ML-r2SCAN meta-GGA gives a ZrBaN₂(0 0 1) slab (space group P4/nmm) an IP of 2.2 eV.

ML-r2SCAN meta-GGA gives an AuGdO₃(0 1 0) slab (space group Pbcm) an IP of 6.0 eV.